Estimated by a model fitted to DFT

Q: What does surrogate DFT-HSE06 give for a Ga-site vacancy neighboring the C interstitial in hexagonal GaN (remark: shallow levels aren't counted)?
A: The trap level E<sub>t</sub> − E<sub>v</sub> (+2/+1) is 0.38 eV.

Task: estimate the estimated DFT-HSE06 result for an Al-on-Si substitution neighboring a Pd-on-C substitution in beta-SiC (remark: shallow levels aren't counted).
Answer: trap level E<sub>t</sub> − E<sub>v</sub> (+1/0) 1.01 eV